README: all listed values are machine-learned estimates of what the stated method would give and should not be cited as calculations or measurements. Some random noise has been added.

Surrogate r2SCAN | the Bi_Si substitutional defect at the buried interface of Ni3Si-covered SiGe(001) (remark: an idealized interface) | dopant segregation energy (best interface site relative to the semiconductor interior, negative if the interface is preferred) | -0.7 eV
For As at a site normally held by Ge at the interface that Ge(111) forms with Lu3Si5 (remark: an idealized interface), we find the surrogate r2SCAN solute segregation energy (energy with the dopant at its preferred interface site less that with it in the semiconductor) to be -1.7 eV.
For a system consisting of one Pd atom in an interstitial position at the junction of ZrC and SiGe(001) (remark: an idealized interface), the surrogate r2SCAN interface segregation energy (referenced to the dopant inside the semiconductor, negative if the best interface site attracts it) is -2.2 eV.
We report the surrogate r2SCAN best-site segregation energy for the Au interstitial at the Si(111) face beneath a layer of CaAl2 (remark: an idealized interface) as -2.43 eV.
Estimated interfacial segregation energy for an extra Cu atom between lattice sites at the interface of SiGe(110) with an overlayer of ZrMo2 (relaxed from COD 1522745) (remark: an idealized interface) (surrogate r2SCAN): -2.7 eV.
When Mg occupying one Si site at the plane of contact between Gd3Si5 (AlB2 type with ordered vacancies) and SiGe(110) (remark: an idealized interface) is treated with surrogate r2SCAN, the bulk-to-interface segregation energy is about -2.00 eV.
Within surrogate r2SCAN, the interface segregation energy for substitutional In at the Lu5Si3 (relaxed from COD 7222809)/Si(001) interface (remark: an idealized interface) comes to -1.9 eV.
If surrogate r2SCAN is used for one Sb atom in place of a host Si atom at the junction of YSi and SiGe(110) (remark: an idealized interface), the resulting dopant segregation energy is -0.9 eV.
The predicted dopant segregation energy (positive if the dopant prefers the semiconductor interior to every interface site) for the Be-on-Si substitution at the interface of Cr (bcc) on Si(111) (remark: an idealized interface), using surrogate r2SCAN, is -2.2 eV.
For Cr at an interstitial site at the SiGe(001) face beneath a layer of HfSi (remark: an idealized interface), the surrogate r2SCAN dopant segregation energy (positive if the dopant prefers the semiconductor interior to every interface site) is -2.9 eV.
Our surrogate r2SCAN estimate of the minimum segregation energy (interface minus semiconductor interior, at the most favourable site) for Mg at a site normally held by Si at the interface that Si(001) forms with amorphous ErLaO3 (remark: an idealized interface; a learned potential made the glass) is about -0.96 eV.
Applied to the Zn_Si substitutional defect at an interface site in the Cd/SiGe(110) stack (remark: an idealized interface), surrogate r2SCAN gives the best-site segregation energy as about -1.2 eV.
Note that the surrogate r2SCAN interfacial dopant segregation energy for a single Hf interstitial at an interface site in the Ru/SiGe(001) stack (remark: an idealized interface) is about -4.23 eV.
Next is the HfSi2/Ge(110) interface with Sb substituting for Ge (remark: an idealized interface), where surrogate r2SCAN puts the minimum segregation energy (interface minus semiconductor interior, at the most favourable site) at -1.50 eV.
If surrogate r2SCAN is used for the Al interstitial sitting between the Mo2C film and the SiGe(001) surface (remark: an idealized interface), the resulting solute segregation energy (energy with the dopant at its preferred interface site less that with it in the semiconductor) is -3.4 eV.
Checked the surrogate r2SCAN dopant segregation energy (best interface site relative to the semiconductor interior, negative if the interface is preferred) for amorphous Zr0.6Tm0.4O1.54N0.17 on Si(001) with S on a host lattice site at the interface (remark: an idealized interface; a learned potential made the glass) and got -2.2 eV.
